Please note that all values here are machine-learned estimates of the indicated method's results, not actual calculations or measurements. Some random noise has been added.

The predicted pair binding energy (energy of the isolated neutral defects minus that of the neutral pair) for a single O interstitial as a nearest neighbour of one Fe atom in an interstitial position in germanium, using estimated HSE06, is about 0.3 eV.
In estimated HSE06, the neutral-interstitial binding energy associated with the complex formed when one Fe atom in an interstitial position joins the Sb4V cluster in silicon is 1.3 eV.
If you need the attachment energy (one extra neutral interstitial joining a neutral cluster, positive if bound) for the complex formed when an interstitial Co atom joins a complex of one vacancy and two Ga on adjoining lattice sites in germanium, estimated HSE06 gives about 2.70 eV.
Checked the estimated HSE06 binding energy (separated minus paired, all defects neutral) for one Co atom in place of a host Ge atom next to O on the Si sublattice in SiGe and got 1.9 eV.
Estimated HSE06 complex binding energy (sum of the two neutral formation energies minus that of the neutral pair) for substitutional Sr on the Ge site paired with a single C atom replacing Ge at nearest-neighbour distance in germanium: 1.3 eV.
Evaluating the total cluster binding energy for a single Zn3MgV defect in germanium (remark: all defects neutral) with estimated HSE06 gives 3.7 eV.
Applied to a monovacancy with three Mg and one Be substituted in its first shell in silicon (remark: all defects neutral), estimated HSE06 gives the total binding energy as about 5.6 eV.
In this work, the binding energy (energy released when two neutral defects form a neutral pair) for a pair of adjacent defects in silicon comprising a vacancy and one Mo atom in place of a host Si atom at the estimated HSE06 level is 2.5 eV.
Estimated HSE06 | the defect in silicon made by adding an interstitial Pt atom to the Be4V cluster (remark: all defects neutral) | interstitial-to-cluster binding energy | about 3.4 eV
The estimated HSE06 functional places the full dissociation energy (cost of separating the cluster into a vacancy and individual dopants, all neutral) for a monovacancy with three Zn substituted in its first shell in Ge (Fd-3m) at about 2.8 eV.
We consider one Ni atom in place of a host Ge atom and the Pd_i defect in adjacent positions in the SiGe, ordered as zinc blende (the real alloy is random) lattice, for which the estimated HSE06 neutral complex binding energy is 1.4 eV.
For an extra Al atom between lattice sites added to a complex of one vacancy and four S on adjoining lattice sites in Si (remark: all defects neutral), the estimated HSE06 binding energy of the added interstitial is about 1.3 eV.
